Formula & Symmetry & Theory & Predicted electronic band gap [eV] \\
\hline
monoclinic Gd$_8$Mo$_3$O$_{20}$S & #6 & ML-HSE06 & 2.75 \\